Machine-learning estimates, not calculations

Hf migration by the interstitial mechanism in ZnS (F-43m) (zinc-blende, charge +4) was studied in estimated HSE06, where its migration barrier equals 1.9 eV. Interstitial vanadium diffusion in bixbyite scandia (charge state +2) was studied in surrogate r2SCAN, where its migration barrier equals 2.21 eV. Within ML-predicted r2SCAN, diffusion of the W_{Zn}-V_{Zn} complex in zinc-blende ZnTe (charge state +2) is found to have a migration barrier of 1.87 eV. Within ML-estimated HSE06, C migration by the vacancy mechanism in Si2N2O (Cmc21) (orthorhombic, on N's site, paired with a vacancy of N, charge +2) is found to have a migration barrier of 4.05 eV. Diffusion of the P_{In}-V_{In} complex in bixbyite indium(III) oxide (charge state -3) was studied in ML-HSE06, where its migration barrier equals 2.41 eV. Interstitial Be diffusion in 4H-silicon carbide (charge state 0) was studied in estimated r2SCAN, where its migration barrier equals 1.81 eV. Diffusion of the Ti_{Zn}-V_{Zn} complex in zinc-blende ZnSe (charge state 0) was studied in estimated r2SCAN, where its migration barrier equals 1.5 eV. Within estimated r2SCAN, interstitial Ta diffusion in zinc-blende gallium antimonide (charge state +3) is found to have a migration barrier of 1.48 eV. Diffusion of the Te_{F}-V_{F} complex in orthorhombic yttrium fluoride (charge state +2) was studied in ML-predicted r2SCAN, where its migration barrier equals 1.82 eV. Be migration by the interstitial mechanism in CaF2 (Fm-3m) (fluorite-type, charge +2) was studied in surrogate r2SCAN, where its migration barrier equals 1.37 eV. Within ML-r2SCAN, interstitial Sb diffusion in β-silicon nitride (charge state +1) is found to have a migration barrier of 0.11 eV. Within ML-HSE06, Re migration by the vacancy mechanism in Al2O3 (C2/m) (θ-phase, on Al's site, paired with a vacancy of Al, charge -4) is found to have a migration barrier of 2.72 eV. Within ML-estimated r2SCAN, Pd migration by the interstitial mechanism in LiTaO3 (R3c) (rhombohedral, charge +2) is found to have a migration barrier of 1.68 eV. Within surrogate r2SCAN, Re migration by the vacancy mechanism in ZrO2 (P21/c) (monoclinic, on Zr's site, paired with a vacancy of Zr, charge -3) is found to have a migration barrier of 3.28 eV. Within ML-predicted r2SCAN, interstitial Pt diffusion in rutile tin dioxide (charge state 0) is found to have a migration barrier of 0.79 eV. Within ML-predicted HSE06, interstitial Bi diffusion in wurtzite beryllium oxide (charge state -1) is found to have a migration barrier of 1.43 eV. Within estimated r2SCAN, interstitial Ge diffusion in zircon-type ZrSiO4 (charge state +4) is found to have a migration barrier of 0.99 eV. Within ML-r2SCAN, interstitial Y diffusion in zinc-blende gallium phosphide (charge state +3) is found to have a migration barrier of 1.7 eV. Within ML-predicted r2SCAN, Fe migration by the vacancy mechanism in MgO (Fm-3m) (rock-salt, on Mg's site, paired with a vacancy of Mg, charge 0) is found to have a migration barrier of 2.58 eV.